Formula, Symmetry, System, Method, Remark, IP [eV]
(001)-oriented PrOF surface, P4/nmm, from the bulk band edges, ML-r2SCAN, 4f levels left out, 7.0
(001)-oriented KTbP2O7·2H2O surface, P2_1/c, from the bulk band edges, ML-r²SCAN+U, 4f levels left out, 7.5
Li3MgNiO2F3, P2/m, "(011) surface, from the bulk band edges", ML-r2SCAN, -, 4.6
(010)-oriented AlSO2Cl3 surface, P-1, from the bulk band edges, ML-HSE06, -, 8.5
Ra9Mn2Nb6W12O48, Cmce, "(110) surface, from the bulk band edges", ML-r2SCAN, -, 3.7
(111)-oriented YPr3O6 surface, Ia-3, from the bulk band edges, ML-HSE06, 4f levels left out, 6.2
(511)-oriented AlNbBr8 surface, Cmcm, from the bulk band edges, ML-HSE06, -, 7.6
(411)-oriented Sr5Cu6O8 surface, Im-3m, from the bulk band edges, ML-HSE06, -, 4.3